the In0.5Ga0.5As–In0.375Al0.3125Ga0.3125As heterointerface on GaAs(001) was studied in ML-HSE06 + SOC (remark: this method failed a lab check), where its electron barrier from the first layer into the second equals 0.3 eV.